However they are worded, all statements below give machine-learned estimates of the named method's results, not calculations or measurements. Some random noise has been added.

For the Pb(001)/ζ-Fe2N-type Mo2C(111) interface after the addition of C at an areal density of 4.8 nm^-2 (remark: this method has passed no lab check, and failed one on pairs that react), we find the estimated r2SCAN+rVV10 relaxed separation energy per unit area to be 1.6 J/m2.
When C49-type TiSi2(001) covered first with 3.2 atoms/nm² of C and then with Al(001) (remark: this method has passed no lab check, and failed one on pairs that react) is treated with estimated r2SCAN+rVV10, the impurity-modified work of separation is about 2.1 J/m2.
For the relaxed separation energy per unit area of a film of Fe(110) on rutile-type ZnF2(110) with an amount of H equivalent to 3/4 ML at the interface (remark: this method failed a lab check: a work of adhesion's change between two substrates), estimated r2SCAN+rVV10 yields 0.90 J/m².
For an overlayer of TiAl(101) on TaB(111) (CrB structure) with 12.3 N atoms per square nanometre at the buried interface (remark: this method has passed no lab check, and failed one on pairs that react), we find the estimated r2SCAN+rVV10 work of separation after relaxation to be 2.65 J/m².
The short answer is that the estimated r2SCAN+rVV10 interfacial work of separation (both surfaces relaxed, impurity retained by the one that binds it more strongly) for HfO2(-111) (baddeleyite structure) coated with In(101), with Cr at an areal density of 4.6 nm^-2 at the boundary (remark: this method failed a lab check: a work of adhesion's change between two substrates) is about 1.0 J/m².
When Mo(110) in contact with Si-ended FeSi-type CoSi(111) across an interface containing N at a dose of 8.0e14 cm^-2 (remark: not checked against measurements) is treated with estimated r2SCAN, the relaxed adhesion energy (work per area to split the interface, minimized over which surface keeps the impurity) is about 2.39 J/m².
